Throughout this document, values are a machine-learned model's estimates of what the named functional would produce, not calculations or measurements. Some random noise has been added.

The neutral-state binding energy that estimated HSE06 assigns to the nearest-neighbour configuration of substitutional In and one N atom in place of a host Ge atom in Ge is 1.80 eV.
Turning to Cu occupying one Si site and Be at a site normally held by Si in adjacent positions in the SiGe, ordered as zinc blende (the real alloy is random) lattice, the estimated HSE06 pair binding energy (neutral charge states, negative if unbound) amounts to 0.8 eV.
In the estimated r2SCAN description of Nb at an interstitial site at the HfOs (relaxed from COD 1523505)/Si(110) interface (remark: an idealized interface), the segregation energy (dopant energy at the best interface site minus that inside the semiconductor) is -2.23 eV.
For an interface between NiGe and Si(111) containing one Zn atom in place of a host Si atom (remark: an idealized interface), the segregation energy (energy change on moving the dopant from inside the semiconductor to its most stable interface site) expected from estimated r2SCAN is -1.26 eV.
